| crystal | method | unrelaxed work of separation [J/m²] |
|---|---|---|
| monolayer PtTe2 on Cd(10-10) | ML-r2SCAN+rVV10 | 0.52 |
| single-layer TiS3 in contact with AuIn2(111) | ML-r2SCAN+rVV10 | 0.55 |
| monolayer antimonene on Mo(111) | ML-r2SCAN+rVV10 | 4.08 |
| single-layer BiOI in contact with Ir(100) | ML-r2SCAN+rVV10 | 0.97 |
| monolayer WSi2N4 on Sc(0001) | ML-r2SCAN+rVV10 | 0.76 |
| monolayer MoSSe (Se side down) on TiSe2 | ML-r2SCAN+rVV10 | 0.28 |
| single-layer HfS2 in contact with Ni(100) | ML-r2SCAN+rVV10 | 1.76 |
| single-layer WSi2N4 in contact with Ru(10-11) | ML-r2SCAN+rVV10 | 0.61 |
| single-layer GaTe in contact with MoSi2(110) | ML-r2SCAN+rVV10 | 0.81 |
| single-layer MoSSe (S side down) in contact with TiSe2 | ML-r2SCAN+rVV10 | 0.28 |
| single-layer PtSe2 in contact with Ru(10-10) | ML-r2SCAN+rVV10 | 2.58 |
| single-layer GaTe in contact with ZrTe2 | ML-r2SCAN+rVV10 | 0.24 |
| single-layer PdS2 in contact with IrO2(110) | ML-r2SCAN+rVV10 | 0.80 |
| single-layer phosphorene in contact with Td-WTe2 | ML-r2SCAN+rVV10 | 0.30 |
| monolayer PdSe2 on graphite | ML-r2SCAN+rVV10 | 0.33 |
| single-layer Sb2Te3 in contact with Sn(101) | ML-r2SCAN+rVV10 | 0.44 |
| single-layer BiOBr in contact with NbC(100) | ML-r2SCAN+rVV10 | 0.45 |
| single-layer Bi2Se3 in contact with Os(0001) | ML-r2SCAN+rVV10 | 2.55 |
| single-layer InSe in contact with Rh(100) | ML-r2SCAN+rVV10 | 1.89 |
| single-layer WS2 in contact with Ni(100) | ML-r2SCAN+rVV10 | 1.52 |
| single-layer SnSe in contact with NbN(100) | ML-r2SCAN+rVV10 | 1.52 |
| monolayer Bi2Se3 on TiS2 | ML-r2SCAN+rVV10 | 0.25 |
| single-layer MoSSe (S side down) in contact with AuAl2(111) | ML-r2SCAN+rVV10 | 0.76 |
| single-layer WS2 in contact with Ru(11-20) | ML-r2SCAN+rVV10 | 1.78 |
| single-layer MoSSe (Se side down) in contact with Cu3Au(111) | ML-r2SCAN+rVV10 | 0.75 |
| monolayer SnO on Al(111) | ML-r2SCAN+rVV10 | 0.46 |
| single-layer GaS in contact with TiN(100) | ML-r2SCAN+rVV10 | 0.70 |
| single-layer WS2 in contact with As(0001) | ML-r2SCAN+rVV10 | 0.27 |
| single-layer InSe in contact with Ni(100) | ML-r2SCAN+rVV10 | 1.88 |
| monolayer arsenene on Sc(10-10) | ML-r2SCAN+rVV10 | 5.82 |
| single-layer MoTe2 in contact with TiS2 | ML-r2SCAN+rVV10 | 0.32 |
| single-layer SnS in contact with Al(110) | ML-r2SCAN+rVV10 | 0.94 |